These calculated values have been blurred a little, so none is exact.

Approximate r2SCAN meta-GGA puts the complex binding energy (> 0 is attractive) for Cl_C^••• + P_C^• -> (Cl_C-P_C)^•••• for a pair made of a P-on-C substitution and a Cl-on-C substitution in 4H-SiC (remark: Cl_C–P_C(+4) may not be converged) at about -1.4 eV.
Note on a film of VN (100) [Fm-3m] on ZrO2 (110) [Fm-3m] (remark: this method failed a lab check: a barrier's change between two metals on one substrate): Schottky barrier to the conduction band with approximate r2SCAN+rVV10 with HSE06 band edges is 1.00 eV.
With approximate r2SCAN+rVV10, the W_sep for SrO2 (001) [I4/mmm] deposited on CsCuO (100) [Cmcm] is about 0.46 J/m2.
In the approximate HSE06 hybrid DFT description of Cl as an interstitial at the interface of Ge on Si(111) (1.95×10¹⁴ per cm²) (remark: another sort of site lies lower), the ΔE (main interface site → interfacial interstitial site) is about -0.1 eV.
[approximate HSE06 hybrid DFT] The metastable E_c − ε(4+/3+) for Cl on O's site next to N on O's site in alpha-Al2O3 (R-3c) (remark: Cl_O–N_O(+4) may not be converged; the host may rearrange around Cl_O–N_O(+4)) is 7.54 eV.
The entry for silicon contacted by amorphous Ti0.50Si0.50 (wide sample 6) with the Si atom at site 5 of plane 1 (first neighbours: 1 Ti, 4 Si) replaced by Al records the approximate HSE06+SOC energy change on segregation from the bulk as -1.5 eV.
The approximate r2SCAN with HSE06 band edges value of the Schottky barrier to the conduction band for Er3Si5 on In2AsP(110) (remark: this method failed a lab check: a barrier's change between two contacts on one III–V crystal; this method failed a lab check: a barrier's change between two nitrides or other such compounds on Si or Ge; 4f levels left out) is -0.64 eV.
We consider a Σ3(111) grain boundary in Rh with H at interstitial site 1, for which the approximate LDA (Quantum ESPRESSO, on a learned potential's structure, grain ang: 16, mesh ang: 48) ΔE_seg per defect is -0.05 eV.
When Sn migration by the vacancy mechanism in W (Im-3m, bcc, on W's site, paired with a vacancy of W) is treated with approximate r2SCAN meta-GGA, the maximum saddle-point energy of jumps in which the solute moves is 0.58 eV.
The table lists the approximate r2SCAN meta-GGA metastable ε(2+/+) − E_v for C on P's site next to a vacancy of P in zinc-blende InP (F-43m) as about 0.6 eV.
Within the approximate r2SCAN meta-GGA approximation, the monovacancy formation energy for migration of the Mo_Al–V_Al pair in Al (Fm-3m, cubic, fcc) takes the value about 0.8 eV.
Applied to Zn in place of Al or Ga at the interface of AlN on GaN(0001) (2.85×10¹⁴ per cm²), approximate r2SCAN meta-GGA gives the interface segregation energy with respect to a bulk-like site in GaN as about -0.13 eV.
Method: approximate r2SCAN+rVV10 with HSE06 band edges; property: valence band offset E_v(film) − E_v(substrate); structure: Pb2ZrTiO6 (110) [I4mm] [perovskite (100)] on a KF (100) [Fm-3m] substrate; value: 5.25 eV.
The energy change on segregation from the bulk for the Sn-for-Si substitution in layer 1 of a-Ti0.50(Si,Ge)0.50/Si0.5Ge0.5 interface sample 15 (site 1, NN: 3 Ge + 1 Si), according to approximate r2SCAN (VASP, relaxed), is -0.41 eV.
In approximate r2SCAN meta-GGA, the two-dimensional migration barrier ΔE_m in the (1 0 0) plane (upper limit) associated with migration of the C_O–V_O pair in Al2O3 (C2/m, monoclinic, θ-phase, charge state 0) (remark: r2SCAN's barrier changed by +0.39 eV from the smaller supercell to the larger, so it may not be converged in the cell's size) is 4.0 eV.
Turning to a substitutional Sn impurity (Al or Ga site) at the AlN/GaN(0001) interface (2.85×10¹⁴ per cm²), the approximate r2SCAN meta-GGA interface segregation energy with respect to a bulk-like site in GaN amounts to 0.19 eV.
Approximate HSE06 hybrid DFT metastable ε(5+/4+) − E_v for a pair made of an Y-on-Zr substitution and a C-on-O substitution in baddeleyite (ZrO2) (remark: C_O–Y_Zr(+5) may not be converged): about 3.77 eV.
Next is a pair made of the Al vacancy and a F-on-O substitution in corundum (Al2O3), where approximate PBE0 puts the ε(−/2−) − E_v at 2.60 eV.
